Calculated results with some random noise added

3C-SiC, extra, interstitial H atom beside N substituting for C | approximate HSE06 | binding energy for N_C(+1) + H_i(-1) → N_C–H_i(0): 1.12 eV
wurtzite GaN in P63mc, F_N-Ge_Ga complex | approximate HSE06 | energy gain upon F_N(+2) + Ge_Ga(+1) → F_N–Ge_Ga(+3): -1.53 eV
MgO in Fm-3m, interstitial In atoms in charge state +3, rock-salt | approximate r2SCAN (remark: In r2SCAN a form with the displaced host atom further from the guest, or the host further rearranged, lies up to 0.9 eV below the lowest compact form) | rate-limiting migration barrier (in all three dimensions): 1.57 eV
alpha-quartz SiO2, complex of the F interstitial and the P-on-Si substitution at nearest-neighbour separation | approximate HSE06 (remark: P_Si–F_i(0) is lower with its parts further apart; the host may rearrange around P_Si–F_i(-2)) | 0/-2 transition level relative to the CBM (downward): 1.54 eV
zinc-blende SiGe in F-43m, C on Si's site next to P on Ge's site, an ordered alloy | approximate HSE06 (remark: C_Si–P_Ge(+1) can rearrange into a lower defect; C_Si–P_Ge(0) can rearrange into a lower defect) | location of ε(+1/0) above the valence band edge: 0.69 eV
beta-Ga2O3 in C2/m, Mg occupying one Ga site adjacent to Si substituting for Ga | approximate HSE06 | fixed-charge binding energy (q = 0): 0.54 eV
cubic In2O3, interstitial F next to interstitial F | approximate HSE06 (remark: F_i–F_i(+1) can rearrange into a lower defect; F_i–F_i can rearrange into a lower defect; F_i(+1) can rearrange into a lower defect; F_i can rearrange into a lower defect) | binding energy (Fermi level at the host's own trapped hole's level): -0.21 eV
zinc-blende InP, complex of cadmium replacing an indium atom and substitutional cadmium on the indium sublattice | approximate HSE06 (remark: the host may rearrange around Cd_In–Cd_In(+1)) | energy of the +1/-1 transition below the conduction band bottom: 1.42 eV